Surrogate-model predictions

ML-r²SCAN+rVV10 run on Cr3Si(110)/Pt3Ge(112) junction finished: interface separation energy = 5.11 J/m²
ML-r²SCAN+rVV10 run on K2SnCl6(100)/TbN(100) junction finished: interface separation energy = 0.65 J/m²
ML-r²SCAN+rVV10 run on Nb6C5(110)/Bi2GeO5(100) junction (remark: this method failed a lab check: work of separation) finished: interface separation energy = 2.57 J/m²
ML-r²SCAN+rVV10 run on P-3m1 Ta2C(10-10) on P63mc InN(10-10) (remark: this method failed a lab check: work of separation) finished: interface separation energy = 3.81 J/m²
ML-r²SCAN+rVV10 run on Mo2C(111)/Os(0001) junction finished: interface separation energy = 4.72 J/m²
ML-r²SCAN+rVV10 run on Zr3Te(100)/CrB(010) junction finished: interface separation energy = 3.96 J/m²
ML-r²SCAN+rVV10 run on Ba(110) bonded to W-terminated W2B(001) (remark: this method has passed no lab check, and failed one on pairs that react) finished: work of interfacial separation per unit area = 2.1 J/m²
ML-r²SCAN+rVV10 run on Rh(111) bonded to C-terminated Ti3AlC(111) (remark: this method has passed no lab check, and failed one on pairs that react) finished: work of interfacial separation per unit area = 5.38 J/m²